HgZr3Se6 (R-3) by ML-DFT (r2SCAN) -> formation energy -1.37 eV per atom
MnSe3Zr (C2/m) by ML-DFT (r2SCAN) -> formation energy -1.25 eV per atom
LaScMg2Ag4 (Cm) by ML-DFT (r2SCAN) -> formation energy -0.24 eV per atom
CFe2GaRu (P4/mmm) by ML-DFT (r2SCAN) -> formation energy 0.04 eV per atom
C3Cr2Ti2 (P4/mmm) by ML-DFT-PBEsol -> formation energy -0.52 eV per atom
SrNiAgGe (P4/nmm) by ML-DFT (r2SCAN) -> formation energy -0.37 eV per atom
BaLa2N6 (I4/mmm) by ML-DFT-PBEsol -> formation energy -0.85 eV per atom
Y12Cu6In (Im-3) by ML-DFT (r2SCAN) -> formation energy -0.23 eV per atom